{"compound": "hexagonal Nb5N6 (0001)/TiSi2 (111) (Fddd)", "method": "ML-r²SCAN+rVV10", "remark": "this method failed a lab check", "work of separation W_sep [J/m2]": 2.10}
{"compound": "Na4CaBi2", "space_group": "No. 166", "method": "ML-r2SCAN", "E_f [eV atom⁻¹]": -0.64}
{"compound": "MnPbBr4", "space_group": "No. 216", "method": "ML-r²SCAN+U+rVV10", "remark": "without LO-TO splitting", "highest Γ-point phonon frequency [1/cm]": 194}
{"compound": "BeNiO3", "space_group": "No. 62", "method": "ML-r²SCAN+U", "bulk elastic modulus [GPa]": 211}
{"compound": "β-(InxGa1−x)2O3 (x = 0.25)/β-(AlxGa1−x)2O3 (x = 0.375) on a (001) β-Ga2O3 substrate", "method": "an ML model of a dielectric-dependent hybrid + spin-orbit coupling", "remark": "this method failed a lab check", "conduction band offset ΔEc (positive if lower in the first layer) [eV]": 0.96}
{"compound": "OsAu/ZrO2 stack", "method": "ML-r2SCAN", "remark": "a learned potential made the glass", "unrelaxed W_sep [J/m2]": 0.64}
{"compound": "In0.0625Ga0.9375As0.75P0.25/Hg0.25Zn0.5Cd0.25S on a (001) In0.375Al0.625As substrate", "method": "ML-HSE06 + spin-orbit coupling", "remark": "this method failed a lab check", "valence band offset ΔEv (positive if lower in the second layer) [eV]": 1.06}
{"compound": "K7HgZrTa7O24", "space_group": "No. 146", "method": "ML-DD-r²SCANH with spin-orbit coupling", "estimated electronic band gap [eV]": 4.35}